Estimates, from a fitted model

Columns: ML-estimated bulk modulus [GPa]; ML-estimated thermal conductivity [W/m·K]
Sc2CoNi2Ge3: 135 13.6
TiGe$_{12}$Ru$_4$: 142 2.46
Se$_4$I$_2$O$_{15}$: 25.0 1.27
BaSi$_7$N$_{10}$: 173 12.7
Mn$_{10}$AgAs$_6$P: 70 2.74
Ce1.98Nd0.02O3: 112 3.13
Rb$_2$Pd$_3$S$_4$: 24.3 1.89
GdSb2: 59 8.0
TiTe$_3$: 40.8 6.7
CaIF: 24.4 2.33
Er2Ge4N6C: 120 4.78
Hf0.1Ti0.9: 103 16.3
RbH$_4$SiTeNO$_2$: 19.4 1.15
Ir$_{0.24}$Cr$_{0.76}$O$_2$: 255 12.8
Eu$_2$PdCl$_6$: 34.9 1.27
BeTiSiO$_5$: 149 5.7
CrCoC$_2$: 250 16.7
Y$_2$Mg$_4$PdAu: 63 20.4
Rb$_4$Br$_7$: 11.7 0.73
Bi$_{0.94}$Sb$_{0.06}$: 34.7 8.4
RbNdW$_2$O$_8$: 99 2.43
BaMnCdGe$_2$O$_7$: 87 1.86
CaMnS3: 58 1.77
Nd$_4$Si$_3$S$_{12}$: 55 1.09
NiPdO2: 179 45.8
Ca$_2$GaReO$_6$: 177 3.31
CsRbTe: 11.8 0.77
VBO4: 34.4 10.8
Co$_3$SnBr$_8$: 16.0 1.00
TiFeCoPt: 205 25.4
PrRh2.35Ni0.65C0.44: 158 12.9
Mg$_{0.97}$Mn$_{0.03}$O$_2$H$_2$: 41.1 13.7